Machine-learning estimates, not calculations

Calculations on B on Ga's site next to B on Ga's site in zinc-blende GaSb with ML-estimated HSE06 yield a pair binding energy for a Fermi level at the valence band's top of -0.13 eV. With ML-estimated HSE06, we obtain for fluorine replacing a carbon atom paired with substitutional tin on the carbon sublattice in 4H-SiC in P63mc a pair binding energy at total charge +3 of 0.91 eV. Calculations on S on O's site next to interstitial Li in quartz-type GeO2 with ML-estimated HSE06 yield a complex binding energy with E_F at mid-gap of 0.02 eV. With estimated HSE06, we obtain for substitutional Ge on the Mg sublattice paired with N on the O site in MgO in Fm-3m a binding energy for E_F pinned at the valence band's top of -1.26 eV. With ML-HSE06, we obtain for La at a site normally held by Zr immediately neighbouring S substituting for O in zircon, ZrSiO4 an energy released by the reaction La_Zr(-1) + S_O(+2) → La_Zr–S_O(+1) of 1 eV. With surrogate HSE06, we obtain for the nearest-neighbour configuration of substitutional Se on the O site and C substituting for Si in α-quartz SiO2 a reaction energy gain for C_Si(-2) + Se_O(0) → C_Si–Se_O(-2) of 2.1 eV. Calculations on a nearest-neighbor pair of a missing hafnium atom and a tungsten atom occupying a hafnium site in HfO2 in Pca21 with ML-estimated HSE06 yield a binding energy (attraction positive) for W_Hf(+2) + v_Hf(-1) → W_Hf–v_Hf(+1) of 0.82 eV. Calculations on a complex of vanadium replacing Si and O replacing Si in zinc-blende Si<sub>0.5</sub>Ge<sub>0.5</sub> (ordered alloy phase) with ML-predicted HSE06 yield a binding energy (positive if they attract) (between neutral defects) of 0.57 eV. With estimated HSE06, we obtain for the Fe_Zr-Ni_Zr complex in monoclinic ZrO2 a binding energy (positive if they attract) (Fe_Zr(-1) + Ni_Zr(0) → Fe_Zr–Ni_Zr(-1)) of 0.33 eV. Calculations on Be substituting for Ga directly beside the Hf_Ga substitutional defect in In0.5Ga0.5As, with In and Ga in alternate (001) planes (the real alloy is mostly random) with ML-HSE06 yield a pair binding energy at total charge 0 of 0.31 eV. Calculations on a nearest-neighbor pair of Sr replacing a La atom and Ni in place of one La atom in hexagonal La2O3 with ML-HSE06 yield a fixed-charge binding energy for Ni_La(+1) + Sr_La(-1) → Ni_La–Sr_La(0) of 0.34 eV. With surrogate HSE06, we obtain for the first-neighbour pair formed by the C interstitial and the Li_Al substitutional defect in α-Al2O3 an energy lowering upon pairing, Li_Al(-1) + C_i(+4) → Li_Al–C_i(+3) of 3.63 eV. Calculations on substitutional Sr on the Hf sublattice paired with a C interstitial in Hf0.5Zr0.5O2 in hafnia's polar orthorhombic form, with Hf and Zr in alternate (001) planes with estimated HSE06 yield a defect-pair binding energy for Sr_Hf(-1) + C_i(+4) → Sr_Hf–C_i(+3) of 1.21 eV. Calculations on an iron atom occupying a zinc site next to nitrogen at an oxygen site in wurtzite ZnO in P63mc with estimated HSE06 yield a pair binding energy for a Fermi level at mid-gap of 1 eV. With surrogate HSE06, we obtain for interstitial N next to interstitial Ni in wurtzite GaN in P63mc a binding energy (Fermi level at mid-gap) of 0.62 eV. Calculations on an extra Cl atom between lattice sites and a single S atom replacing O side by side in β-Ga2O3 with surrogate HSE06 yield a binding energy with pair and constituents neutral of 0.18 eV. With surrogate HSE06, we obtain for Ta substituting for Al with F on the O sublattice as its nearest neighbour in rhombohedral LaAlO3 a binding energy (positive if they attract) (between neutral defects) of 0.39 eV. With ML-HSE06, we obtain for P at a Ce site beside a Li_Ce substitution in ceria (CeO2) a binding energy (attraction positive) for Li_Ce(-3) + P_Ce(+1) → Li_Ce–P_Ce(-2) of 1.08 eV. Calculations on B on N's site next to Br on N's site in h-BN in P63/mmc with ML-estimated HSE06 yield a neutral complex dissociation energy of 2.77 eV. Calculations on Nb on Ga's site next to Sn on Ga's site in zinc-blende GaAs in F-43m with surrogate HSE06 yield a binding energy associated with Nb_Ga(+2) + Sn_Ga(+1) → Nb_Ga–Sn_Ga(+3) of -0.55 eV. With surrogate HSE06, we obtain for a single Ti vacancy in the first coordination shell of the V_Ti defect in rutile TiO2 in P42/mnm a binding energy for E_F pinned at the host's own trapped hole's level of 0.62 eV. With ML-HSE06, we obtain for B on the Zn sublattice and F occupying one O site side by side in crystalline InGaZnO4, with Ga and Zn ordered in rows an energy released by the reaction B_Zn(+1) + F_O(+1) → B_Zn–F_O(+2) of 0.02 eV. With ML-estimated HSE06, we obtain for a Fe atom at an interstitial site paired with a Si_i interstitial in silicon a fixed-charge binding energy for Fe_i(+1) + Si_i(+1) → Fe_i–Si_i(+2) of 0.79 eV. Calculations on the Pd_C-Mn_i pair in diamond (C) with surrogate HSE06 yield a binding energy of the pair in charge state -1 of 4.35 eV. Calculations on the Ga_Si-Co_i complex in orthorhombic Si2N2O with estimated HSE06 yield a reaction energy gain for Ga_Si(-1) + Co_i(+1) → Ga_Si–Co_i(0) of 1.11 eV. Calculations on a nearest-neighbor pair of Si at a W site and a Mg atom occupying a W site in bulk 2H-WS2 with estimated HSE06 yield a binding energy of the neutral pair of 0.93 eV. Calculations on a vacancy left by a missing Si atom immediately neighbouring Sc on the Hf sublattice in HfSiO4 in I41/amd with ML-HSE06 yield a binding energy evaluated at the valence band's top of 0.53 eV. With estimated HSE06, we obtain for Mg at a Sn site next to a V_O vacancy in rutile SnO2 a binding energy associated with Mg_Sn(-1) + v_O(+2) → Mg_Sn–v_O(+1) of 1.69 eV. With estimated HSE06, we obtain for a single Al atom replacing Ge next to Ca on the Ge sublattice in diamond-cubic Ge in Fd-3m a neutral binding energy of 0.66 eV. With surrogate HSE06, we obtain for substitutional Li on the Al site and Fe substituting for Al on neighbouring sites in wurtzite AlN in P63mc a binding energy at E_F = the valence band's top of 0.01 eV. Calculations on F at a site normally held by O adjacent to an extra Cu atom between lattice sites in bixbyite In2O3 with surrogate HSE06 yield a binding energy at E_F = the conduction band's bottom of -0.25 eV. Calculations on the first-neighbour pair formed by As at a site normally held by O and the Sc vacancy in bixbyite Sc2O3 with ML-predicted HSE06 yield a binding energy (positive if they attract) (Fermi level at the conduction band's bottom) of 0.08 eV.